Neural-network predictions for real and hypothetical materials.

1. YKS2 (space group R-3m), (10-11) surface, from the bulk band edges: ML-HSE ionization potential (IP) 5.11 eV
2. NiGe on c-BN(110): ML-r2SCAN with HSE06 band edges (remark: this method failed a lab check) Schottky barrier to the conduction band 2.79 eV